Estimates, from a fitted model

# ML-estimated heat of formation [eV/atom]; ML-estimated modulus of rigidity [GPa]
Co2O = -0.69 45.2
Ba3HoH9 = -0.63 23.9
NbC0.609N0.261 = -0.9 174
KBa3CeTi3O11 = -3.4 54
ZnNi6 = -0.11 76
BrN = 0.23 4.25
RbPrPdS3 = -1.5 20.5
Li2Y3CuAlS8 = -1.8 32.7